Estimates, from a fitted model

Hi all, just a reminder that the ML-estimated formation enthalpy of CrSr<sub>5</sub>O<sub>8</sub> is -2.98 eV/atom.